ML estimates for materials that may not exist.

KNa2BO3 (space group Pmmn), Si on B's site | ML-r2SCAN with HSE06 band edges (remark: further charges may be stable) | transition level above valence band (0/-1) 3.92 eV
rhombohedral NaK4F5 (space group R-3m), native F interstitial | ML-HSE06 (remark: further charges may be stable) | transition level above valence band (0/-1) 2.40 eV
tetragonal tin dioxide (SnO2) (space group P4_2/mnm), Ni at the Sn position | ML-HSE06 (remark: further charges may be stable) | transition level above valence band (0/-1) 1.39 eV
rhombohedral CaLi4As2 (space group R-3m), Ag at the As position | ML-HSE06 (remark: further charges may be stable) | transition level above valence band (0/-1) 0.77 eV
PdTiTeO6 (space group P-31c), Al on Ti's site | ML-HSE06 (remark: further charges may be stable) | transition level above valence band (0/-1) 0.48 eV
orthorhombic GaCsH4 (space group Pnma), missing H atom | ML-r2SCAN with HSE06 band edges (remark: further charges may be stable) | transition level above valence band (0/-1) 4.45 eV
ZnSiAg2Sb2Mo2S10 (space group P21), Li on Zn's site | ML-r2SCAN with HSE06 band edges (remark: further charges may be stable) | transition level above valence band (0/-1) 0.19 eV
monoclinic Mo3Bi10O24 (space group C2), Sn at the Mo position | ML-r2SCAN with HSE06 band edges (remark: further charges may be stable) | transition level above valence band (0/-1) 0.92 eV